Calculated results with some random noise added

Q: What does approximate r2SCAN meta-GGA give for the N–vacancy pair moving on the O sublattice in zircon-type hafnium orthosilicate (q=+1) (remark: In r2SCAN a form with the empty site further from the guest, or the host further rearranged, lies up to 0.4 eV below the lowest compact form)?
A: The migration energy along [1 0 0] is 1.68 eV.

Q: What does approximate r2SCAN meta-GGA give for B migration by the interstitial mechanism in YF3 (Pnma) (orthorhombic, charge -1, unpaired electrons: 2) (remark: In HSE06 the form with 0 unpaired electrons is 0.13 eV lower, and its own barrier is 1.29 eV)?
A: The barrier to migration along the (1 0 0) plane is 1.08 eV.

Task: estimate the approximate HSE06 hybrid DFT result for interstitial B (B$_{\mathrm{i}}$) diffusion in wurtzite beryllia (q=+3) (remark: r2SCAN's barrier changed by +0.32 eV from the smaller supercell to the larger, so it may not be converged in the cell's size).
Answer: three-dimensional migration energy 1.38 eV

Task: estimate the approximate r2SCAN meta-GGA result for Ge migration by the interstitial mechanism in Si2N2O (Cmc21) (orthorhombic, charge 0).
Answer: migration energy along [0 0 1] 1.24 eV

Task: estimate the approximate r2SCAN meta-GGA result for Ni migration by the interstitial mechanism in SiC (F-43m) (3C, charge 0).
Answer: three-dimensional migration energy 2.28 eV

Q: What does approximate r2SCAN meta-GGA give for interstitial Ru (Ru$_{\mathrm{i}}$) diffusion in zinc-blende indium(III) phosphide (q=+1, unpaired electrons: 3) (remark: The search reached its limit of time before it had tried every likely hop, so a lower path is likelier than usual)?
A: The three-dimensional migration energy is 0.36 eV.

Q: What does approximate r2SCAN meta-GGA give for the Zn–vacancy pair moving on the Ti sublattice in C54 titanium disilicide?
A: The migration energy along [1 0 -1] is 3.62 eV.

Q: What does approximate HSE06 hybrid DFT give for In migration by the interstitial mechanism in ZnSe (F-43m) (zinc-blende, charge +1)?
A: The three-dimensional migration energy is 0.22 eV.

Q: What does approximate r2SCAN meta-GGA give for the F–vacancy pair moving on the N sublattice in rock-salt zirconium mononitride?
A: The three-dimensional migration energy is 1.94 eV.

Task: estimate the approximate r2SCAN meta-GGA result for C migration by the interstitial mechanism in AlN (P63mc) (wurtzite, charge -2) (remark: In r2SCAN a form with the displaced host atom further from the guest, or the host further rearranged, lies up to 0.1 eV below the lowest compact form).
Answer: three-dimensional migration energy 1.78 eV

Q: What does approximate r2SCAN meta-GGA give for Be migration by the interstitial mechanism in SiO2 (P3221) (α-quartz, charge +2)?
A: The migration energy along [0 0 1] is 0.01 eV.

Q: What does approximate r2SCAN meta-GGA give for interstitial Sn (Sn$_{\mathrm{i}}$) diffusion in zinc-blende ZnTe (q=0)?
A: The three-dimensional migration energy is 0.08 eV.